According to ML-r2SCAN meta-GGA, a (103)-oriented surface of Ca$_{2}$K$_{3}$SbO$_{6}$ (No. 70) (from the bulk band edges) has an ionization potential of 4.2 eV.